GaAs0.4375Sb0.5625/GaAs0.125Sb0.875 on GaSb(001) by ML-HSE06 + SOC (remark: this method failed a lab check) => E_c(GaAs0.125Sb0.875) - E_c(GaAs0.4375Sb0.5625) 0.24 eV
Al0.8125Ga0.1875Sb/In0.4375Al0.5625As0.5Sb0.5 on GaSb(001) by ML-HSE06 + SOC (remark: this method failed a lab check) => E_c(In0.4375Al0.5625As0.5Sb0.5) - E_c(Al0.8125Ga0.1875Sb) -0.45 eV
InAs0.6875P0.3125/Al0.75Ga0.25P on Al0.4375Ga0.5625As(001) by ML-HSE06 + SOC (remark: this method failed a lab check) => E_c(Al0.75Ga0.25P) - E_c(InAs0.6875P0.3125) 0.32 eV
SiGe (Ge content 21.875%)/SiGe (Ge content 53.125%) interface, pseudomorphic on Si(001) by ML-HSE06 + SOC (remark: this method failed a lab check) => E_c(Si0.46875Ge0.53125) - E_c(Si0.78125Ge0.21875) 0.12 eV
InAs/Al0.8125Ga0.1875As0.375Sb0.625 interface, pseudomorphic on InAs(110) by ML-HSE06 + SOC (remark: this method failed a lab check) => E_c(Al0.8125Ga0.1875As0.375Sb0.625) - E_c(InAs) 1.26 eV
In0.75Ga0.25As0.4375P0.5625/In0.625Al0.375As0.75Sb0.25 interface, pseudomorphic on GaSb(110) by ML-HSE06 + SOC (remark: this method failed a lab check) => E_c(In0.625Al0.375As0.75Sb0.25) - E_c(In0.75Ga0.25As0.4375P0.5625) 0.41 eV
InGaSb (In content 18.75%)/In0.5625Ga0.4375As0.625Sb0.375 interface, pseudomorphic on InAs0.125P0.875(001) by ML-HSE06 + SOC (remark: this method failed a lab check) => E_c(In0.5625Ga0.4375As0.625Sb0.375) - E_c(In0.1875Ga0.8125Sb) -0.60 eV
AlAs0.6875Sb0.3125/CdS0.375Te0.625 on InAs(110) by ML-HSE06 + SOC (remark: this method failed a lab check) => E_c(CdS0.375Te0.625) - E_c(AlAs0.6875Sb0.3125) -0.49 eV
InAlP (In content 87.5%)/CdS interface, pseudomorphic on In0.375Al0.625As(001) by ML-HSE06 + SOC (remark: this method failed a lab check) => E_c(CdS) - E_c(In0.875Al0.125P) -0.46 eV
InGaAs (In content 68.75%)/CdMgS (Cd content 12.5%) interface, pseudomorphic on GaAs(110) by ML-HSE06 + SOC (remark: this method failed a lab check) => E_c(Cd0.125Mg0.875S) - E_c(In0.6875Ga0.3125As) 0.86 eV
In0.1875Al0.25Ga0.5625As/GaAs interface, pseudomorphic on GaAs(110) by ML-HSE06 + SOC (remark: this method failed a lab check) => E_c(GaAs) - E_c(In0.1875Al0.25Ga0.5625As) -0.10 eV
In0.5625Ga0.4375As/AlAs0.5Sb0.5 on InP(110) by ML-HSE06 + SOC (remark: this method failed a lab check) => E_c(AlAs0.5Sb0.5) - E_c(In0.5625Ga0.4375As) 0.85 eV